These calculated values have been blurred a little, so none is exact

HfZrO4 (Pc), migration of interstitial beryllium, ordered ferroelectric, charge +2 by approximate r2SCAN -> migration barrier (along [1 0 0]) 0.65 eV
bulk 2H-MoS2, In interstitial carrying total charge +1 by approximate r2SCAN (remark: r2SCAN's barrier changed by -0.25 eV from the smaller supercell to the larger, so it may not be converged in the cell's size) -> rate-limiting migration barrier (within the (0 0 1) plane) 1.49 eV
GaAs, Cl on interstitial sites with charge -1, zinc-blende by approximate r2SCAN -> migration barrier (in all three dimensions) 0.79 eV
diamond, interstitial Cu atom carrying total charge 0, unpaired electrons: 1 by approximate HSE06 -> long-range migration barrier (in all three dimensions) 0.24 eV
wurtzite AlN, +3 state of the interstitial B atom by approximate r2SCAN -> long-range migration barrier (within the (0 0 1) plane) 0.92 eV
Rh, B atom at an interstitial site, fcc by approximate r2SCAN -> kinetic barrier to long-range diffusion (in all three dimensions) 2.38 eV
SiGe (F-43m), Sb atom at an interstitial site with charge -1, ordered zinc-blende by approximate r2SCAN -> migration barrier (within the (1 -1 -1) plane) 0.9 eV
GeO2, Co interstitial [+3], rutile by approximate r2SCAN (remark: At the highest saddle the closed shell isn't the lowest electronic state; If the spin changes on the way, to 4 unpaired electrons, the barrier in r2SCAN in the smaller cell could be as low as 1.75 eV; If the spin changes on the way, to 2 unpaired electrons, the barrier in r2SCAN could be as low as 1.59 eV; If the spin changes on the way, to 2 unpaired electrons, the barrier in HSE06 could be as low as 1.46 eV) -> migration energy (along [1 -1 0]) 3.38 eV
BN (F-43m), He_i carrying total charge 0, zinc-blende by approximate r2SCAN -> migration energy (in all three dimensions) 2.43 eV
ZnO, C_int, q = +2, wurtzite by approximate r2SCAN -> migration barrier (within the (0 0 1) plane) 0.65 eV
GaP (F-43m), interstitially diffusing Hf [+4], zinc-blende by approximate r2SCAN -> activation energy for migration (in all three dimensions) 2.65 eV
litharge-type SnO, Cl(i) [-1] by approximate HSE06 -> migration barrier (within the (0 0 1) plane) 0.14 eV
NiSi2 (Fm-3m), Ti(Ni) diffusing via V(Ni), fluorite-type by approximate r2SCAN (remark: In r2SCAN the search met a form with two or more host atoms on other elements' sites, 1.3 eV under the path's top; The r2SCAN search in 96 sites also met a path whose top is at only about 2.2 eV) -> hopping barrier for long-range diffusion (at least along [1 0 1]) 2.62 eV
orthorhombic Si2N2O, Cl_int with charge -1 by approximate r2SCAN -> rate-limiting migration barrier (along [0 0 1]) 0.35 eV
polar orthorhombic hafnia, vanadium interstitial migration, q=+2, unpaired electrons: 3 by approximate r2SCAN (remark: r2SCAN's barrier changed by +0.32 eV from the smaller supercell to the larger, so it may not be converged in the cell's size) -> E_m along [0 0 1] 2.76 eV
4H-SiC, Se_Si–V_Si complex [+1], unpaired electrons: 1 by approximate r2SCAN -> diffusion barrier (within the (0 0 1) plane) 5.75 eV
zinc-blende ZnTe, 0 state of the interstitial Fe atom, unpaired electrons: 2 by approximate r2SCAN (remark: The search reached its limit of time before it had tried every likely hop, so a lower path is likelier than usual; By HSE06's final energies the form with 4 unpaired electrons is 0.06 eV lower, but its own barrier failed a test) -> rate-limiting migration barrier (in all three dimensions) 0.62 eV
Ta, interstitial O atoms, bcc by approximate r2SCAN -> activation energy for migration (in all three dimensions) 1.31 eV
ZnSe (F-43m), migration of interstitial chlorine, zinc-blende, charge +1 by approximate HSE06 -> hopping barrier for long-range diffusion (in all three dimensions) 0.54 eV
BAs (F-43m), interstitially diffusing Ge in charge state +2, zinc-blende by approximate HSE06 (remark: In r2SCAN a form with the displaced host atom further from the guest, or the host further rearranged, lies up to 0.7 eV below the lowest compact form) -> diffusion barrier (in all three dimensions) 1.9 eV
ZrO2 (P21/c), migration of interstitial In, monoclinic, charge +1 by approximate r2SCAN -> migration barrier (within the (1 0 0) plane) 2.22 eV
Co, F(i), hcp by approximate r2SCAN -> migration barrier (in all three dimensions) 0.71 eV
fcc Al, interstitially diffusing B by approximate r2SCAN -> rate-limiting migration barrier (in all three dimensions) 1.22 eV
LiTaO3 (R3c), P migration by the interstitial mechanism, rhombohedral, charge +3 by approximate HSE06 -> diffusion barrier (within the (0 0 1) plane) 3.39 eV
LaAlO3, F on the O site paired with a O vacancy in charge state +3, rhombohedral by approximate r2SCAN (remark: The guest and the vacancy have formal charges of one sign, so they may repel, and be kept together only by the definition) -> long-range migration barrier (in all three dimensions) 0.99 eV
TiC (Fm-3m), Zn_Ti with a neighbouring V_Ti, rock-salt by approximate r2SCAN (remark: The search reached its limit of time before it had tried every likely hop, so a lower path is likelier than usual; The C atoms round a vacancy of Ti can bond to each other in many ways, of which a search meets only some) -> kinetic barrier to long-range diffusion (in all three dimensions) 6 eV
Y2O3, S_O–V_O pair carrying total charge 0, bixbyite by approximate HSE06 (remark: At the highest saddle the closed shell isn't the lowest electronic state) -> activation energy for migration (in all three dimensions) 2.46 eV
α-quartz SiO2, Ga interstitial [+1] by approximate r2SCAN -> diffusion barrier (along [0 0 1]) 0.1 eV
Si (Fd-3m), migration of interstitial Ar, diamond-cubic, charge 0 by approximate r2SCAN -> long-range migration barrier (in all three dimensions) 0.77 eV
MgO (Fm-3m), +1 state of interstitial Li, rock-salt by approximate r2SCAN -> migration energy (in all three dimensions) 1.25 eV
bixbyite In2O3, C_O–V_O pair, q = 0 by approximate r2SCAN (remark: r2SCAN's barrier changed by -0.36 eV from the smaller supercell to the larger, so it may not be converged in the cell's size) -> migration barrier (at least along [1 1 1]) 1.93 eV
YOF (R-3m), W in interstitial configuration with charge +6, rhombohedral by approximate r2SCAN (remark: r2SCAN's barrier changed by -1.82 eV from the smaller supercell to the larger, so it may not be converged in the cell's size; In r2SCAN another form that isn't compact lies up to 0.2 eV below the one that the barrier counts from; In r2SCAN the search met a form with two or more host atoms on other elements' sites, 4.0 eV under the path's top; The r2SCAN search in 96 sites also met a path whose top is at only about 1.3 eV; The lowest form's or the saddle's largest moves, in the smaller cell and then in HSE06, add up to over 0.8 Å, so HSE06's value is less sure) -> rate-limiting migration barrier (within the (0 0 1) plane) 2.11 eV